Learned estimates of DFT results

TaNbSiTe4 in I4cm by ML-r²SCAN+rVV10 -> G 33.4 GPa
Be8Al2Co4Ni2Pt5 in I4/mmm by ML-r²SCAN -> G 110 GPa
PdAs2 in Fm-3m by ML-r²SCAN -> G 28.6 GPa
Ti2O2H3 in Cc by ML-r²SCAN+U -> G 62 GPa
Na2ZrTe3 in C2/m by ML-r²SCAN -> G 18.3 GPa
Ta3InMo in Cmcm by ML-r²SCAN -> G 63 GPa
Tm15S22 in C2/m by ML-r²SCAN -> G 41.0 GPa
C21H15NbO6 in R3 by ML-r²SCAN+rVV10 -> G 5.1 GPa